# Machine-learning estimates

| Crystal | Symmetry | System | Theory | Remark | Result |
|---|---|---|---|---|---|
| Al1 In18 Y3 Zn2 | No. 67 | - | ML-r2SCAN | - | reflectance (450 nm) 77.0 % |
| As2 Pd5 Si3 Zr5 | No. 187 | - | ML-r2SCAN | - | interband ε2 (1 eV) 25.6 |
| PbO | Pbcm | N on O's site, in the growth that favours it most | ML-r2SCAN+rVV10 with HSE06 band edges | further charges may be stable | formation energy with Fermi level at valence band top (charge +2) 1.08 eV |
| La3Au4In2 | Cm | - | ML-r2SCAN | - | width of hyperbolic range 0.000 eV |